| Formula | Space group | Method | Constant-volume specific heat (Cv, 298 K) [J/g·K] |
|---|---|---|---|
| rhombohedral Al6ClO12 | R-3 | ML-r²SCAN | 0.804 |
| triclinic SrSbS4 | P-1 | ML-r2SCAN+rVV10 | 0.402 |
| hexagonal Cu3Zr2Ge | P6_3/mmc | ML-r²SCAN | 0.318 |
| monoclinic Rb2Zn3Se4O12 | C2/c | ML-r²SCAN | 0.473 |
| monoclinic Al3Mg10Y2As5O30 | C2 | ML-r2SCAN+U | 0.641 |
| monoclinic SrS2F10 | C2/c | ML-r2SCAN+rVV10 | 0.741 |
| Na2CuCl4 | C2/c | ML-r2SCAN+U | 0.670 |
| monoclinic CuCs3O3 | P2_1/c | ML-r2SCAN+U | 0.305 |